Calculated results with some random noise added

{"compound": "m-zirconia", "system": "N_O–F_i center", "method": "approximate hybrid DFT (HSE06)", "remark": "N_O–F_i(+4) can rearrange into a lower defect; the host may rearrange around N_O–F_i(+4); N_O–F_i(+3) can rearrange into a lower defect; the host may rearrange around N_O–F_i(+3); N_O–F_i can rearrange into a lower defect", "charge-state transition level (4+/3+) referenced to the VBM [eV]": 0.75}